Task: estimate the ML-r²SCAN+rVV10 result for amorphous Sn53Zn25S22 oxide (remark: a learned potential made the glass).
Answer: Young modulus 92 GPa

Q: What does ML-r²SCAN+U give for NiMoO<sub>4</sub> (nickel molybdate) (space group Cmcm) (calculated at 300 K)?
A: The isotopically pure lattice thermal conductivity is 10.1 W/(m·K).